Estimates for ideal, clean interfaces

{"formula": "film of VRh₃(110) (Pm3̄m) on BiAlO₃(112̄0) (R3c)", "xc": "estimated r²SCAN+rVV10", "remark": "this method failed a lab check: work of separation", "work of separation [J/m^2]": 3.38}
{"formula": "Pnma BaCO3(100) on Pnma GeS(100)", "xc": "estimated r²SCAN+rVV10", "work of separation [J/m^2]": 0.37}
{"formula": "film of SrSiO₃(100) (C2/c) on Ca₂Al₂O₅(010) (Ima2)", "xc": "estimated r²SCAN+rVV10", "work of separation [J/m^2]": 1.11}
{"formula": "film of MgPd(110) (Pm3̄m) on CdSe(101̄0) (P6₃mc)", "xc": "estimated r²SCAN+rVV10", "remark": "this method failed a lab check: work of separation", "work of separation [J/m^2]": 1.18}
{"formula": "film of Ni₂Si(001) (Pnma) on Ag(110) (Fm3̄m)", "xc": "estimated r²SCAN+rVV10", "work of separation [J/m^2]": 2.58}
{"formula": "film of Co₂Al₉(001) (P2₁/c) on Al(100) (Fm3̄m)", "xc": "estimated r²SCAN+rVV10", "work of separation [J/m^2]": 3.18}
{"formula": "P-3m1 La2O3(0001) on Cmcm BaPdS2(010)", "xc": "estimated r²SCAN+rVV10", "work of separation [J/m^2]": 0.66}
{"formula": "film of TiSi₂(001) (Cmcm) on Sr₄P₂O(001) (I4/mmm)", "xc": "estimated r²SCAN+rVV10", "remark": "this method failed a lab check: work of separation", "work of separation [J/m^2]": 0.94}
{"formula": "Pm-3n V3Sb(110) on Fm-3m Al(111)", "xc": "estimated r²SCAN+rVV10", "work of separation [J/m^2]": 4.63}
{"formula": "film of CoSi₂(111) (Fm3̄m) on Hf₂Si(101) (I4/mcm)", "xc": "estimated r²SCAN+rVV10", "work of separation [J/m^2]": 3.64}
{"formula": "Fm-3m Au(100) on Immm K2PtS2(011)", "xc": "estimated r²SCAN+rVV10", "remark": "this method failed a lab check: work of separation", "work of separation [J/m^2]": 0.7}
{"formula": "Pm-3m PdCu3(100) on I4/mmm Ba2ZrO4(001)", "xc": "estimated r²SCAN+rVV10", "remark": "this method failed a lab check: work of separation", "work of separation [J/m^2]": 1.05}
{"formula": "film of HfIr₃(110) (Pm3̄m) on Ti₂N(111) (P4₂/mnm)", "xc": "estimated r²SCAN+rVV10", "work of separation [J/m^2]": 5.79}
{"formula": "film of CaSnO₃(101̄4) (R3̄) on SnO(001) (P4/nmm)", "xc": "estimated r²SCAN+rVV10", "work of separation [J/m^2]": 0.49}
{"formula": "NiAl(110) on PtCoO2(11−20) (delafossite structure)", "xc": "estimated r²SCAN+rVV10", "remark": "this method has passed no lab check, and failed one on pairs that react", "work of separation [J/m^2]": 2.85}
{"formula": "film of CuRhO₂(101̄1) (R3̄m) on SnSe(111) (Cmcm)", "xc": "estimated r²SCAN+rVV10", "work of separation [J/m^2]": 1.4}
{"formula": "P63/mmc Ti2AlN(10-10) on R-3m RbDyO2(0001)", "xc": "estimated r²SCAN+rVV10", "remark": "this method failed a lab check: work of separation", "work of separation [J/m^2]": 0.5}
{"formula": "R-3m PtCoO2(01-12) on P-3m1 CaMg2N2(10-11)", "xc": "estimated r²SCAN+rVV10", "remark": "this method failed a lab check: work of separation", "work of separation [J/m^2]": 1.21}
{"formula": "I4/mmm ZrH2(101) on Pna21 ZnCl2(110)", "xc": "estimated r²SCAN+rVV10", "remark": "this method failed a lab check: work of separation", "work of separation [J/m^2]": 0.89}
{"formula": "Sr(111)/aluminium diboride-structured YB₂(101̄1) interface", "xc": "estimated r²SCAN+rVV10", "remark": "this method has passed no lab check, and failed one on pairs that react", "work of separation [J/m^2]": 1.37}
{"formula": "Fm-3m LiI(100) on I-4 ZnAl2Te4(100)", "xc": "estimated r²SCAN+rVV10", "work of separation [J/m^2]": 0.18}
{"formula": "film of CuAu₃(111) (Pm3̄m) on La(0001) (P6₃/mmc)", "xc": "estimated r²SCAN+rVV10", "work of separation [J/m^2]": 2.99}
{"formula": "film of Ho(0001) (P6₃/mmc) on TaMoN(001) (P4/nmm)", "xc": "estimated r²SCAN+rVV10", "work of separation [J/m^2]": 2.59}
{"formula": "Pd(001)/fluorite-structured SrF₂(111) interface", "xc": "estimated r²SCAN+rVV10", "remark": "this method failed a lab check: a work of adhesion's change between two substrates", "work of separation [J/m^2]": 0.62}
{"formula": "film of Tm(0001) (P6₃/mmc) on MoO₂(010) (P2₁/c)", "xc": "estimated r²SCAN+rVV10", "work of separation [J/m^2]": 3.92}
{"formula": "film of TiAl₃(001) (I4/mmm) on BiOF(001) (P4/nmm)", "xc": "estimated r²SCAN+rVV10", "remark": "this method failed a lab check: work of separation", "work of separation [J/m^2]": 1.53}
{"formula": "film of AgInO₂(011̄2) (R3̄m) on AgGaS₂(110) (I4̄2d)", "xc": "estimated r²SCAN+rVV10", "work of separation [J/m^2]": 0.81}
{"formula": "Au(001)/FeSi-structured RhSi(110) interface", "xc": "estimated r²SCAN+rVV10", "remark": "this method has passed no lab check, and failed one on pairs that react", "work of separation [J/m^2]": 2.54}
{"formula": "I41/amd MoB(001) on Pmc21 AlGaN2(010) [wurtzite (10-10)]", "xc": "estimated r²SCAN+rVV10", "remark": "this method failed a lab check: work of separation", "work of separation [J/m^2]": 2.13}
{"formula": "film of TiRu(111) (Pm3̄m) on Si(100) (Fd3̄m)", "xc": "estimated r²SCAN+rVV10", "remark": "this method failed a lab check: work of separation", "work of separation [J/m^2]": 4.78}
{"formula": "film of Ti₅Al₂C₃(0001) (R3̄m) on Ca(111) (Fm3̄m)", "xc": "estimated r²SCAN+rVV10", "work of separation [J/m^2]": 2.03}
{"formula": "P6/mmm YbSi2(11-21) on R3m MoS2(0001)", "xc": "estimated r²SCAN+rVV10", "remark": "this method failed a lab check: work of separation", "work of separation [J/m^2]": 0.89}